LaBO3 (100) grown on CuInTe2 (110) / ML-r2SCAN+rVV10 (remark: this method failed a lab check) / work of separation 0.71 J/m²
NaCl (100) grown on Sm2O2Te (103), coincidence cell 2 / ML-r2SCAN+rVV10 (remark: this method failed a lab check) / work of separation 0.59 J/m²
LaOF (101) grown on HfSiO4 (110) / ML-r2SCAN+rVV10 (remark: this method failed a lab check) / work of separation 1.50 J/m²
NaCl (110) grown on monoclinic Al2O3 (100) / ML-r2SCAN+rVV10 (remark: this method failed a lab check) / work of separation 0.31 J/m²
MgO (100) grown on ScAl3N4 (010) [wurtzite (11-20)], coincidence cell 2 / ML-r2SCAN+rVV10 (remark: this method failed a lab check) / work of separation 1.31 J/m²
HfGe2 (010) grown on BeO (10-10) / ML-r2SCAN+rVV10 (remark: this method failed a lab check) / work of separation 1.01 J/m²
LaCuO3 (11-20) grown on AuSn (10-11) / ML-r2SCAN+rVV10 (remark: this method failed a lab check) / work of separation 1.98 J/m²
CaHCl (001) grown on YF3 (010) / ML-r2SCAN+rVV10 (remark: this method failed a lab check) / work of separation 0.33 J/m²